# Surrogate-model predictions for real and hypothetical materials (not first-principles results)

We ran ML-r2SCAN+rVV10 on cubic CdTe (110) grown on cubic BaSnO$_{3}$ (100) (remark: this method failed a lab check) and found that its interface separation energy is 0.62 J/m².
We ran ML-r2SCAN+rVV10 on F-43m BeS(110) on P-3m1 PtSe2(0001) (remark: this method failed a lab check) and found that its interface separation energy is 0.27 J/m².
When L10 NbIr (110) grown on cubic RbI (110) is calculated with ML-r2SCAN+rVV10 (remark: this method failed a lab check), the interface separation energy is 0.74 J/m².
We ran ML-r2SCAN+rVV10 on P-6m2 MoP(0001) on Fm-3m PbSe(100) (remark: this method failed a lab check) and found that its interface separation energy is 2.61 J/m².
We ran ML-r2SCAN+rVV10 on hexagonal Ti (0001) grown on wurtzite-derived Mg$_{2}$PN$_{3}$ (100) (remark: this method failed a lab check) and found that its interface separation energy is 2.27 J/m².
When trigonal Sb$_{2}$Te (0001) grown on tetragonal BaWO$_{4}$ (001) is calculated with ML-r2SCAN+rVV10 (remark: this method failed a lab check), the interface separation energy is 0.31 J/m².
When AuCu3-type TmIn$_{3}$ (100) grown on orthorhombic SrZnO$_{2}$ (101) is calculated with ML-r2SCAN+rVV10 (remark: this method failed a lab check), the interface separation energy is 1.44 J/m².
We ran ML-r2SCAN+rVV10 on NiSi2(111) on top of BaNiO3(10-10) (remark: this method failed a lab check) and found that its interface separation energy is 1.23 J/m².